Source of all values: a machine-learned model estimating the named method's output, not calculations or measurements. Some random noise has been added.

When the W adatom trapped at a single Se vacancy in monolayer MoSe2 is treated with surrogate HSE06, the binding energy (drop in energy from two distant neutral defects to one neutral pair) is about 2.12 eV.
Surrogate HSE06 predicts the neutral-pair binding energy (positive when the pair is more stable than its separate neutral parts) for a complex of the Se_S substitutional defect and a vacant Mo site at nearest-neighbour separation in monolayer MoS2 to be 0.67 eV.
Q: What is the surrogate r2SCAN+rVV10 relaxed separation work for Pd(001) bonded to PtCoO2(11-20) (delafossite structure) with S at a coverage of 1.00 ML in between (remark: this method has passed no lab check, and failed one on pairs that react)? A: 1.7 J/m2.
Method: surrogate r2SCAN; property: work of separation; structure: In(101) on BaWO4(001) (scheelite structure) with S at 1.05 monolayer coverage where the two meet (remark: not checked against measurements); value: 0.37 J/m2.
With the surrogate HSE06 functional, the binding energy (separated minus paired, all defects neutral) for one Mg atom in place of a host W atom with the As_Se substitutional defect as its nearest neighbour in monolayer WSe2 works out to about 1.0 eV.
[surrogate r2SCAN] The interface segregation energy for Mg at a site normally held by Ge at an interface site in the HfN (rock salt)/Ge(110) stack (remark: an idealized interface) is -0.52 eV.
If surrogate r2SCAN is used for As at a site normally held by Si at the interface of Si(001) with an overlayer of Ni3Ge (Cu3Au type) (remark: an idealized interface), the resulting dopant segregation energy is -0.53 eV.
We consider Sn(100) in contact with rutile-type SnO2(101) across an interface containing Cl at 11.0 atoms per nm² (remark: this method failed a lab check: a work of adhesion's change between two substrates), for which the surrogate r2SCAN+rVV10 relaxed work of separation (cost per unit area of detaching the film, with the impurity on the more favourable face) is 1.0 J/m².
For the trapping energy (energy released when the neutral cluster binds one more neutral interstitial) of the complex formed when an interstitial Sc atom joins a vacant site bordered by three C in substitutional positions in Si, surrogate HSE06 yields 5.90 eV.
In surrogate r2SCAN, the relaxed separation work (lower of the values for leaving the impurity on the film or on the substrate) associated with the NiAl(110)/VSi2(11-21) (C40 structure) junction incorporating 0.20 ML of H (remark: not checked against measurements) is 1.9 J/m2.
Modelling the nearest-neighbour pair of Au at an interstitial site and Cu substituting for Sn in rutile SnO2 with surrogate HSE06, one finds that the pair binding strength (energy by which the neutral pair lies below its separate neutral constituents) is 2.53 eV.
This section concerns an interface holding P at a coverage of 1/3 ML between CuAu(101) and CuAl2-type Ta2Si(112) (remark: this method has passed no lab check, and failed one on pairs that react), whose work of separation (relaxed, with the impurity staying on whichever surface gives the lower energy) in surrogate r2SCAN+rVV10 is 1.7 J/m2.
The surrogate HSE06 result for the interstitial detachment energy (cost of moving the added interstitial far from the cluster, all species neutral) of H at an interstitial site trapped by a dopant-vacancy complex of composition NV in silicon is 2.9 eV.
For an interface holding 9.7 Zr atoms per square nanometre between Cu(001) and W5Si3-type W5Si3(101) (remark: not checked against measurements), surrogate r2SCAN gives the work of separation (relaxed, with the impurity staying on whichever surface gives the lower energy) as 3.2 J/m².
For the segregation energy per atom (most stable interface position minus a position inside the semiconductor) of an interface between amorphous Ti0.8Si0.2O2 and SiGe(001) containing one S atom in place of a host Si atom (remark: an idealized interface; a learned potential made the glass), surrogate r2SCAN yields -1.9 eV.
